Estimates, from a fitted model

compound | ML-estimated shear wave velocity [km s⁻¹]
ReCl₂O = 1.97
Pd₀.₈Rh₀.₂ = 2.23
AgYO₂ = 2.37